Values estimated by a neural network for known or invented materials

| Compound | Symmetry | Case | Theory | Remark | Result |
|---|---|---|---|---|---|
| Ti3Pd2In2 | Im-3m | - | ML-r²SCAN | - | formation energy from the elements -0.40 eV atom⁻¹ |
| GdCO₃ | Pnma, orthorhombic | - | ML-r²SCAN and HSE06 | - | optical permittivity ε_opt 3.39 |
| I41/a HfGeO4(112) on Pa-3 RuS2(100) | - | - | ML-r²SCAN+rVV10 with HSE06 band edges | - | valence band lineup (HfGeO₄ measured from RuS₂) -2.08 eV |
| SnV2O7 | Pa-3 | - | ML-r²SCAN | - | r2SCAN electronic dielectric constant 3.48 |
| Fe₄TaO₈ (iron tantalum oxide) | C2/m, monoclinic | (20-1) facet | ML-RPBE | - | ΔE_O (RPBE) 1.45 eV |
| 62MgO–38WO₃ glass (mol%) | - | - | ML-r²SCAN | a learned potential made the glass | static dielectric constant ε_0 10.9 |
| Rb₂GeH₆ | Fm-3m, cubic | - | ML-r²SCAN | - | hole effective mass 1.26 m_0 |
| KAg15Ga16Se24S8 | P1 | - | ML-HSE06 | - | formation energy from the elements -0.62 eV atom⁻¹ |